FrCs3Sn4Cl12 (P-1) was studied in ML-r2SCAN+rVV10, where its effective hole mass equals 1.28 m_0.
Within ML-r2SCAN, tetragonal InLa2P3Pd4 (P-4m2) is found to have a shear modulus G of 41.2 GPa.
trigonal I13PrRb8Te2Yb3 (P-3m1) was studied in ML-r2SCAN+rVV10, where its effective mass of electrons equals 0.81 m_0.
The (10-1) surface of SeO3 (P21/c) (from the bulk band edges) was studied in ML-HSE06, where its valence band maximum below the vacuum level equals 10.65 eV.
orthorhombic Bi2CrO8Te (Cmmm) was studied in ML-r2SCAN+U, where its incompressibility equals 158 GPa.
ZrO2 covered by crystalline MoWC2 was studied in ML-r2SCAN (remark: a learned potential made the glass), where its unrelaxed work of adhesion equals 1.54 J/m2.
Within ML-r2SCAN with HSE06 band edges, the interface between TiCu2Al and GaN(10-10) (remark: this method failed a lab check) is found to have an Ec − EF at the interface of 0.66 eV.
Within an ML model of a dielectric-dependent hybrid with spin–orbit coupling, β-(InxGa1−x)2O3 (x = 0.25)/β-Al0.25In0.25Ga1.5O3, pseudomorphic on β-Al0.5Ga1.5O3(001) (remark: this method failed a lab check) is found to have a CBO (β-Al0.25In0.25Ga1.5O3 − β-In0.5Ga1.5O3) of 0.38 eV.
Within ML-HSE06, rhombohedral I6NpRb2 (R-3) is found to have a predicted band gap Eg of 2.37 eV.
Pb(001) on B-ended HfB2(0001) (aluminium diboride structure) was studied in ML-r2SCAN+rVV10 (remark: this method failed a lab check), where its work of separation W_sep equals 2.04 J/m2.
Within ML-r2SCAN+rVV10, the neutral Cu vacancy in monoclinic Cu2InTe4Zr (P2/m) (under copper-rich conditions) is found to have an E_form of -0.16 eV.
the AlN(10-10) (P6_3mc)/TiPtSn(100) (F-43m) interface was studied in ML-r2SCAN+rVV10 with HSE06 band edges, where its VBO (AlN − TiPtSn) equals -2.34 eV.
Within ML-HSE06, H in an interstitial position in monoclinic Ca2O6PtSn (P2_1/c) (remark: further charges may be stable) is found to have an E(0/−) - E_VBM of 2.53 eV.
Within ML-r2SCAN+rVV10, SnGeTeSe (C2) is found to have a shear modulus G of 18.2 GPa.
Within ML-r2SCAN, amorphous SiO2/HfO2 with an oxide layer of 50% Be and 50% Pr (remark: a learned potential made the glass; this method failed a lab check; the HfO2 is largely crystalline) is found to have a Vth change of -0.331 V.
orthorhombic BaCoN (Pnma) was studied in ML-r2SCAN, where its effective hole mass equals 2.13 m_0.